Surrogate-model predictions

[estimated r²SCAN] anatase TiO2, interstitial Co (Co_{i}) diffusion, doubly positive: migration barrier = 0.74 eV
[surrogate HSE06] theta-Al2O3, H_{i}-Mn_{i}: complex binding energy (energy released on pairing) for Fermi level at the valence band maximum = -1.34 eV
[surrogate HSE06] rutile GeO2, interstitial Mo (Mo_{i}) diffusion, doubly positive: migration barrier = 1.46 eV
[ML-estimated HSE06] ordered Hf0.5Zr0.5O2 in No. 7, K_{Hf}-Na_{i}, ordered arrangement of the alloy atoms: complex binding energy (energy released on pairing) for K_{Hf}^{0} + Na_{i}^{+} -> (K_{Hf}–Na_{i})^{+} = 0.37 eV
[surrogate HSE06] zinc blende GaP in No. 216, Ca_{Ga}-Cu_{i}: complex binding energy (energy released on pairing) for Ca_{Ga}^{-} + Cu_{i}^{+} -> (Ca_{Ga}–Cu_{i})^{0} = 0.64 eV
[ML-predicted HSE06] w-AlN, As_{N}-Ca_{Al} (remark: shallow levels aren't counted): trap level E_t − E_v (3+/2+) = 0.9 eV
[estimated HSE06] monoclinic ZrO2, Te_{O}-F_{i}: complex binding energy (energy released on pairing) for Te_{O}^{4+} + F_{i}^{-} -> (Te_{O}–F_{i})^{3+} = 2.32 eV
[ML-HSE06] 2H-MoS2 in No. 194, Ca_{Mo}-Ti_{Mo}: complex binding energy (energy released on pairing) for Ca_{Mo}^{2-} + Ti_{Mo}^{-} -> (Ca_{Mo}–Ti_{Mo})^{3-} = -0.5 eV
[estimated r²SCAN] zircon-type ZrSiO4, interstitial Sb (Sb_{i}) diffusion, net charge 0: migration barrier = 0.42 eV
[surrogate HSE06] C in Fd-3m, S on C's site next to interstitial O (remark: shallow levels aren't counted): trap level E_t − E_v (2+/0) = 1.06 eV
[estimated HSE06] cubic BAs in F-43m, Sb on B's site next to interstitial Co (remark: shallow levels aren't counted): trap depth E_c − E_t (3+/2+) = 1.44 eV
[ML-HSE06] wurtzite GaN in P63mc, C on Ga's site next to interstitial Li (remark: shallow levels aren't counted): trap level E_t − E_v (+/0) = 2.9 eV